Calculated results with some random noise added

Crystal  Space group  System  Method  Remark  Result
crystalline InGaZnO4, with Ga and Zn ordered in rows  -  vacancy of Ga next to a vacancy of O  approximate HSE06  -  ε(0/-1) − E_V 1.21 eV
wurtzite GaN  P63mc  substitutional P on the N site in the first coordination shell of one In atom in place of a host Ga atom  approximate HSE06  -  transition level above valence band (+1/0) 0.46 eV
alpha-Al2O3  R-3c  C replacing an Al atom  approximate HSE06  -  ε(+2/+1) above the valence band maximum 0.32 eV
beta-Si3N4  P63/m  Si substituting for N  approximate HSE06  -  location of ε(+1/-1) above the valence band edge 3.53 eV
cubic diamond (C)  -  Al_C-V_C pair  approximate HSE06  -  transition level above valence band (0/-1) 1.22 eV
wurtzite ZnO  -  Cu on Zn's site next to N on O's site  approximate HSE06  -  E(+2/0) − E_VBM 0.4 eV
wurtzite AlN  -  first-neighbour pair formed by substitutional Ti on the Al site and the Zn_Al substitutional defect  approximate HSE06  at or just beyond a band edge in HSE06  E(-1/-2) − E_VBM 5.65 eV
diamond cubic Si  -  single Au atom replacing Si as a nearest neighbour of an extra H atom between lattice sites  approximate HSE06  -  position of the +1/0 level above the VBM 0.01 eV
zinc-blende GaAs  -  1NN complex of substitutional Be on the Ga site with Cu on the Ga sublattice  approximate HSE06  -  -2/-3 level, VBM-referenced 1.09 eV
monoclinic HfO2  -  F at a site normally held by O and an empty O lattice site on neighbouring sites  approximate HSE06  -  transition level above valence band (+3/+2) 3.26 eV
cubic Sc2O3  -  magnesium at a scandium site next to silicon in place of one scandium atom  approximate HSE06  -  transition level for +2/+1 relative to the VBM 0.09 eV
CaF2  Fm-3m  Y-on-Ca substitution in the first coordination shell of the V_F defect  approximate HSE06  -  ε(0/-1) − E_V 8.99 eV